To the reader: each result here is what a machine-learned model estimates the named functional would give, not a calculation or measurement. Some random noise has been added.

In this work, the relaxed separation work for a layer of NiAl(110) on a substrate of K-ended KMgF$_{3}$(001) (cubic perovskite type) with 5.3 atoms/nm² of carbon sandwiched between them (remark: this method failed a lab check: a work of adhesion's change between two substrates) at the ML-estimated r2SCAN+rVV10 level is about 0.6 J/m².
Note on RuAl(110) on Al$_{2}$O$_{3}$(100) (β-gallia structure) with silicon at a dose of 1.0e15 cm^-2 trapped beneath the film (remark: this method failed a lab check: a work of adhesion's change between two substrates): relaxed separation work (lower of the values for leaving the impurity on the film or on the substrate) with ML-estimated r2SCAN+rVV10 is about 0.4 J/m².
For the Y(0001)/MoN(10$\bar{1}$0) (δ-MoN type) interface after the addition of carbon impurities at 2.3e14 cm⁻² (remark: not checked against measurements), we find the ML-estimated r2SCAN interfacial work of separation (both surfaces relaxed, impurity retained by the one that binds it more strongly) to be 2.07 J/m².
The entry for the cobalt interstitial at the plane of contact between Y$_{5}$Si$_{3}$ and Ge(001) (remark: an idealized interface) records the ML-estimated r2SCAN dopant segregation energy (best interface site relative to the semiconductor interior, negative if the interface is preferred) as about -1.9 eV.
The predicted association energy for neutral pair from neutral constituents (positive means attraction) for the Ti–vacancy pair (V_{Ge}–Ti_{Ge}) in diamond-cubic Ge (Fd-3m), using ML-estimated HSE06, is 2.0 eV.
ML-estimated HSE06 predicts the neutral-pair binding energy for the 1NN complex of the iron adatom with substitutional zinc on the Te site in 1L-MoTe$_{2}$ to be 1.4 eV.
The binding energy of the complex for neutral defects (isolated defects minus complex) for a complex of a substitutional Co impurity and Hf in an interstitial position in Ge, according to ML-estimated HSE06, is 2.4 eV.
For an extra tantalum atom between lattice sites at the buried interface of PtGe$_{2}$ (CaCl2 type)-covered Si(110) (remark: an idealized interface), ML-estimated r2SCAN gives the segregation energy (final minus initial energy as the dopant leaves the semiconductor interior for the best interface site) as -1.36 eV.
The ML-estimated r2SCAN functional places the interface segregation energy (referenced to the dopant inside the semiconductor, negative if the best interface site attracts it) for the TaB$_{2}$ (AlB2 type)/Si(001) interface with a single platinum interstitial (remark: an idealized interface) at -2.6 eV.
ML-estimated HSE06 puts the interstitial trapping energy for silicon containing an extra copper atom between lattice sites attached to a complex of one vacancy and one N on adjoining lattice sites (remark: all defects neutral) at 3.5 eV.
For reference, the ML-estimated r2SCAN interfacial segregation energy for the niobium interstitial at the interface that Ge(001) forms with V$_{3}$Si (remark: an idealized interface) is -2.9 eV.
The table lists the ML-estimated HSE06 binding energy Eb for neutral defects (positive = bound) for a nearest-neighbor C(N)–Cl(i) pair in h-BN as about 2.2 eV.
Question: For O on P's site next to interstitial Pt in zinc-blende GaP (F-43m), what is the binding energy (positive if they attract) (between neutral defects) in ML-estimated HSE06? Answer: 1.5 eV.
